Machine-learning estimates, not calculations

formula; theory; remark; result
Ca-terminated CaTiO3 (010)/Cd (0001) interface; ML-estimated r²SCAN+rVV10; this method failed a lab check: a work of adhesion's change between two substrates; reversible work per unit area to separate the interface into two free surfaces 0.5 J m-2
Ba(110) on TiN(001) (rock salt structure); ML-estimated r²SCAN+rVV10; this method has passed no lab check, and failed one on pairs that react; reversible work per unit area to separate the interface into two free surfaces 0.9 J m-2
I4/mcm Ta2B(101) on R3c BiFeO3(11-20); ML-estimated r²SCAN+rVV10; this method failed a lab check: work of separation; work per unit area to separate the interface into two free surfaces 3.8 J m-2
rhombohedral Bi (0001) on trigonal NiTe2 (0001); ML-estimated r²SCAN+rVV10; -; work per unit area to separate the interface into two free surfaces 0.4 J m-2
tetragonal CoPt (001) on cubic PaAs (100); ML-estimated r²SCAN+rVV10; -; work per unit area to separate the interface into two free surfaces 4.5 J m-2
cubic BaMoO3 (111) on cubic Au (100); ML-estimated r²SCAN+rVV10; -; work per unit area to separate the interface into two free surfaces 2.7 J m-2
tetragonal Hf5Te4 (110) on orthorhombic La3TaO7 (100); ML-estimated r²SCAN+rVV10; this method failed a lab check: work of separation; work per unit area to separate the interface into two free surfaces 1.2 J m-2
hexagonal Ru (0001) on cubic NiMnSb (111); ML-estimated r²SCAN+rVV10; -; work per unit area to separate the interface into two free surfaces 4.1 J m-2
orthorhombic Cu3Sn (100) on cubic TmTl (110); ML-estimated r²SCAN+rVV10; -; work per unit area to separate the interface into two free surfaces 2.1 J m-2
Hf-terminated SrHfO3 (010)/Co (0001) interface; ML-estimated r²SCAN+rVV10; this method failed a lab check: a work of adhesion's change between two substrates; reversible work per unit area to separate the interface into two free surfaces 1.5 J m-2
KMgF3 (110)/Pb (001) interface; ML-estimated r²SCAN+rVV10; this method failed a lab check: a work of adhesion's change between two substrates; reversible work per unit area to separate the interface into two free surfaces 0.3 J m-2
Ti-terminated PbTiO3 (100)/Ti (0001) interface; ML-estimated r²SCAN+rVV10; this method failed a lab check: a work of adhesion's change between two substrates; reversible work per unit area to separate the interface into two free surfaces 3.6 J m-2